Estimates, from a fitted model

For each compound: ML-estimated heat of formation [eV/atom]; ML-estimated Debye temperature [K]; ML-estimated modulus of compression [gigapascals]; ML-estimated isotropic shear modulus [gigapascals]
Li13.136Ba3.284Si4 is -0.27 299 23.6 15.1
Ti2B3 is -1.0 1064 235 227
NaAlH2CS5 is -0.61 244 15.2 8.0
V3Si2 is -0.60 647 192 117
Ni2MoO5 is -1.6 458 128 55
NaIn2.76Sn0.24 (I-4m2) is -0.18 170 33.4 12.9
Ag6FeBr8 is -0.56 132 30.7 8.3
AlC3F6 is -2.1 269 11.7 8.7